The numbers that follow are not calculations or measurements: all are machine-learned estimates of what the specified method would give. Some random noise has been added.

Next is one ruthenium atom in an interstitial position sitting between the rhenium film and the silicon(100) surface (remark: an idealized interface), where ML-r²SCAN puts the minimum segregation energy (interface minus semiconductor interior, at the most favourable site) at about -2.21 eV.
When bismuth substituting for Si where trivanadium silicide meets silicon(110) (remark: an idealized interface) is treated with ML-r²SCAN, the energy of segregation (dopant at the optimal interface site minus dopant in the semiconductor) is about -1.42 eV.
Going by ML-r²SCAN, the segregation energy for an extra tungsten atom between lattice sites at the interface of titanium (hcp) on germanium(110) (remark: an idealized interface) should be about -2.90 eV.
Result for an interface between lutetium and silicon(110) containing tantalum at an interstitial site (remark: an idealized interface), ML-r²SCAN level, interface segregation energy (referenced to the dopant inside the semiconductor, negative if the best interface site attracts it): about -3.58 eV.
Note that the ML-r²SCAN dopant segregation energy (positive if the dopant prefers the semiconductor interior to every interface site) for a single zinc interstitial at the interface that SiGe(110) forms with palladium (remark: an idealized interface) is -2.75 eV.
For sulfur at a site normally held by Si sitting between the Mo3Ga (relaxed from COD 4003990) film and the silicon(100) surface (remark: an idealized interface), we find the ML-r²SCAN segregation energy per dopant atom to be -2.6 eV.
Property: dopant segregation energy (best interface site relative to the semiconductor interior, negative if the interface is preferred); system: an interface between amorphous scandium tantalate and SiGe(100) containing one sodium atom in an interstitial position (remark: an idealized interface; a learned potential made the glass); ML-r²SCAN value: -3.0 eV.
For a system consisting of the yttrium diboride/germanium(100) heterointerface hosting substitutional carbon (remark: an idealized interface), the ML-r²SCAN interfacial segregation energy is about -0.4 eV.
Modelling a single chlorine interstitial at the Y2In/silicon(111) interface (remark: an idealized interface) with ML-r²SCAN, one finds that the dopant segregation energy is about -4.4 eV.
When the B_i defect at the plane of contact between Ti2Ga3 and silicon(100) (remark: an idealized interface) is treated with ML-r²SCAN, the bulk-to-interface segregation energy is -3.74 eV.
In ML-r²SCAN, the interface segregation energy (lowest-energy interface site minus semiconductor bulk site) associated with the rhodium germanide/germanium(100) interface with one selenium atom in place of a host Ge atom (remark: an idealized interface) is -2.7 eV.
In ML-r²SCAN, the segregation energy associated with one titanium atom in an interstitial position placed at the dinickel phosphide (relaxed from COD 1537576)-on-germanium(111) interface (remark: an idealized interface) is -4.1 eV.
Estimated interfacial segregation energy for an interstitial lithium atom placed at the copper disulfide-on-silicon(100) interface (remark: an idealized interface) (ML-r²SCAN): -1.3 eV.
ML-r²SCAN interfacial dopant segregation energy for the chromium interstitial at the silicon(100) face beneath a layer of rhodium (fcc) (remark: an idealized interface): -1.6 eV.
